YbSi2(11-21) (P6/mmm)/Cu3Sn(021) (Pmmn)
functional: ML-r2SCAN+rVV10
contact potential: -0.4 eV

BaY2SnSeS3 (P1), at 300 K
functional: ML-r2SCAN+rVV10
four phonon percent of heat carrying phonons scattering: 10

SrNi6Si2 (P4/mmm)
functional: ML-DFT-r2SCAN
absorption of a small sphere in water (700 to 1350 nm): 4.7 μm²/μm³

Hf2ZrTaAl4 (#2)
functional: ML-DFT-r2SCAN
sunlight absorbed by an opaque piece: 44 %

Ag2Ga2Se3S (C2)
functional: ML-r2SCAN+SOC
valence spin splitting coefficient α: 0.353 eV Å

ZnCoMn3O8 (C2/m)
functional: ML-r2SCAN+U
distance to the next conduction band of its spin: 0.2 eV

InxAl1−xP (x = 0.5625)/AlAs1−xPx (x = 0.1875) interface grown on Si0.71875Ge0.28125(001)
functional: ML-HSE06+SOC
predicted second layer's gap: 1.8 eV

Ca5Ag2Sb (#140)
functional: ML-DFT-r2SCAN
elastic constant (C12): 24 GPa

ZnInGa2Ni5 (#2)
functional: ML-DFT-r2SCAN
states at Fermi level: 0.45 per eV per atom

Ba2ZrSe4 (P21/m)
functional: ML-r2SCAN+rVV10 shifted to the HSE06 gap
birefringence at long wavelengths: 0.04

Na2AgP (Cmcm), at 300 K
functional: ML-DFT-r2SCAN
median lifetime (heat carriers): 6 ps

AgZn2InTe4 (I-42m), Ag vacancy
functional: ML-r2SCAN+rVV10 with HSE06 band edges
remark: further charges may be stable
transition level below conduction band (0/-1): 1.5 eV